Machine-learning estimates for materials that may not exist (not calculations).

ML-r2SCAN+rVV10 run on amorphous Se62Zn38 oxide (remark: a learned potential made the glass) finished: formation energy per atom = -1.28 eV/atom
ML-r2SCAN+rVV10 run on amorphous Hf64Al26Zr10 oxide (remark: a learned potential made the glass) finished: formation energy per atom = -3.61 eV/atom